Approximate values from a learned model for materials that may not exist (not simulated directly).

compound	symmetry	theory	εs
BaPb₂F₆	Pnma, no. 62	ML-r2SCAN+U and HSE06	20.4
Mg2CuO2Br	R-3m	ML-r2SCAN meta-GGA	7.9
α-CuAlCl₄	-	ML-r2SCAN and r2SCAN+rVV10	4.37
CuBe₂GaS₄	I4̄2m, no. 121	ML-r2SCAN and r2SCAN+rVV10	8.1